Neural-network predictions for known or invented materials (not calculations):

When La5AuZn4 (P4/mmm) is calculated with ML-DFT-r2SCAN, the ε2 at 1 eV excluding the intraband (Drude) term is 33.1.
We ran ML-DFT-r2SCAN on Y2Cu3PtAl4 (P-4m2) and found that its ε2 at 1 eV excluding the intraband (Drude) term is 30.0.
When Ba6Ti6Al7In2Ag (Cmcm) is calculated with ML-DFT-r2SCAN, the ε2 at 1 eV excluding the intraband (Drude) term is 29.5.
We ran ML-DFT-r2SCAN on Ti2PdPtGa4 (P-4m2) and found that its ε2 at 1 eV excluding the intraband (Drude) term is 32.1.